Machine-learning estimates, not calculations

estimated HSE06 hybrid DFT run on baddeleyite-type hafnium oxide, magnesium dopant on a hafnium site complexed with interstitial potassium (remark: shallow levels aren't counted) finished: (-/+) level's depth below the conduction band minimum = 4.64 eV